Learned estimates of DFT results for materials that may not exist (not simulated directly)

Calculations on Sr0.5Ca0.5Zr0.75Hf0.25O3/PbHf0.25Ge0.75O3 on KTaO3(001) with an ML model of a dielectric-dependent hybrid with spin–orbit coupling (remark: this method failed a lab check) yield a band offset CBM(PbHf<sub>0.25</sub>Ge<sub>0.75</sub>O<sub>3</sub>) − CBM(Sr<sub>0.5</sub>Ca<sub>0.5</sub>Zr<sub>0.75</sub>Hf<sub>0.25</sub>O<sub>3</sub>) of -1.92 eV.
With ML-r2SCAN+U+rVV10, we obtain for orthorhombic Sr<sub>2</sub>OF<sub>7</sub> (P2<sub>1</sub>2<sub>1</sub>2<sub>1</sub>, no. 19) an effective hole mass of 20.8 mₑ.
With ML-HSE06 with spin–orbit coupling, we obtain for In0.125Ga0.875As/In0.125Ga0.875As0.6875Sb0.3125 on AlAs0.4375P0.5625(001) (remark: this method failed a lab check) a band offset VBM(In<sub>0.125</sub>Ga<sub>0.875</sub>As) − VBM(In<sub>0.125</sub>Ga<sub>0.875</sub>As<sub>0.6875</sub>Sb<sub>0.3125</sub>) of -0.49 eV.
With ML-r2SCAN+rVV10, we obtain for the (20-1) facet of monoclinic InRbSb<sub>4</sub> (C2, no. 5) a specific surface energy of 0.38 J m-2.
Calculations on the (0001) facet of lambda-Fe<sub>2</sub>W with ML-RPBE yield a H adsorption energy (RPBE) of -0.65 eV.
With ML-r2SCAN+rVV10, we obtain for the (100) facet of orthorhombic Cd<sub>3</sub>SeS<sub>2</sub> (Fdd2, no. 43) (from the bulk band edges) an ionisation energy of 6.20 eV.
With an ML model of a dielectric-dependent hybrid with spin–orbit coupling, we obtain for SrSnO3/NaTa0.5Sb0.5O3 on LaScO3(001) (remark: this method failed a lab check) a band offset CBM(NaTa<sub>0.5</sub>Sb<sub>0.5</sub>O<sub>3</sub>) − CBM(SrSnO<sub>3</sub>) of 0.47 eV.
With ML-r2SCAN+rVV10, we obtain for monoclinic SnTlCsGeH<sub>4</sub>Br<sub>2</sub> (P2<sub>1</sub>, no. 4) an incompressibility of 12.8 GPa.
With ML-HSE06 on a learned potential's paths, we obtain for vacancy-mediated oxygen self-diffusion in rhombohedral CrGa<sub>6</sub>O<sub>12</sub> (R-3, no. 148) (ion charge: -2, path: the easiest) an E<sub>mig</sub> of 0.81 eV.
Calculations on tetragonal Au<sub>4</sub>Rh<sub>4</sub>Mn (I4/mmm, no. 139) with ML-r2SCAN yield a bare plasma frequency ω<sub>pl</sub> of 4.51 eV.
With ML-r2SCAN, we obtain for the (100) facet of monoclinic Np<sub>3</sub>ScO<sub>9</sub> (P2<sub>1</sub>/m, no. 11) an ionisation energy of 5.68 eV.
With ML-r2SCAN, we obtain for tetragonal AlCuIr<sub>2</sub> (P4/mmm, no. 123) a ρ(300 K) of 8.6 micro-ohm cm.
Calculations on KTaO3/LaScO3 on SrZr0.5Ti0.5O3(001) with an ML model of a dielectric-dependent hybrid with spin–orbit coupling (remark: this method failed a lab check) yield a band offset VBM(KTaO<sub>3</sub>) − VBM(LaScO<sub>3</sub>) of -0.01 eV.
Calculations on Cs3TmS3 (C2/m) with ML-r2SCAN+rVV10 yield a shear modulus of 6.7 GPa.
With ML-r2SCAN+rVV10 with HSE06 band edges, we obtain for Fdd2 Sr<sub>3</sub>P<sub>4</sub>(110) deposited on Amm2 BaTiO<sub>3</sub>(100) a band offset VBM(Sr<sub>3</sub>P<sub>4</sub>) − VBM(BaTiO<sub>3</sub>) of 2.99 eV.
With ML-r2SCAN, we obtain for the (010) facet of monoclinic W<sub>2</sub>ZrO<sub>7</sub> (Pc, no. 7) a work function of 4.69 eV.